Estimates, from a fitted model

For each compound: ML-estimated ΔH_f [eV/atom]; ML-estimated shear modulus [GPa]; ML-estimated polycrystalline bulk modulus [GPa]; ML-estimated volume per atom [Å³]
FeCu2SnGeS6, -0.50 24.5 54 20
NaOs₂, 0.27 67 178 16.7
EuCuBr₅, -1.29 8.0 17.6 30
HfCoB, -0.69 128 212 12.0
FeS₃₉Yb₂₅, -2.13 31.3 76 23
GaCu₂, -0.10 48.7 120 12.9
Te₃Ir₂, -0.24 38.8 78 23
Cs6Ho21ClO34, -3.59 51 103 16.4
In₂Ir₂O₇, -1.33 80 224 11.4
Er₂As, -1.18 45.9 80 24
Sc(AgSe)₃, -0.74 18.7 58 22
BaMoF₆, -3.27 21.3 42.1 15.0
WO₄, -1.57 22.1 30.2 14.8
Ga₂SeO₂, -1.75 34.4 64 16.9
GeC, 0.12 164 198 11.9
MgIn₂H₈, 0.14 7.5 11.2 15.2
SmErO₃, -3.86 75 153 14.2
GdBiO3, -2.51 42.9 86 15.6
CsPbBr₂.₂₉Cl₀.₇₁, -1.48 7.6 16.2 38
Cu0.552Ag0.368Co2.07S4, -0.47 40.1 111 15.6
Ag8Sn3TeSe9, -0.26 11.2 36.0 26
Nb2C3O11, -2.04 22.7 24.4 13.0
Sc4Si3, -0.89 60 97 19.1
Rb3Y2Cl9, -2.53 9.1 17.4 31